Predictions of a model fitted to DFT for materials that may not exist:

Q: What does ML-r2SCAN meta-GGA give for a-Fe-B-Ti (28 at.% B and 24 at.% Ti, balance Fe) (remark: a learned potential made the glass)?
A: The mass density (ρ) is 6.23 g cm⁻³.

Task: estimate the ML-r2SCAN+rVV10 result for non-crystalline Te-S-Ge-In (26 at.% S, 18 at.% Ge and 12 at.% In, balance Te) (remark: a learned potential made the glass).
Answer: mass density (ρ) 4.90 g cm⁻³

Q: What does ML-r2SCAN+rVV10 give for non-crystalline aluminum titanium germanium oxide (Ti/(Al+Ti+Ge) = 0.21, Ge/(Al+Ti+Ge) = 0.14) (remark: a learned potential made the glass)?
A: The mass density (ρ) is 3.58 g cm⁻³.

Q: What does ML-r2SCAN meta-GGA give for a-Fe-Zr-Si (24 at.% Zr and 11 at.% Si, balance Fe) (remark: a learned potential made the glass)?
A: The mass density (ρ) is 7.02 g cm⁻³.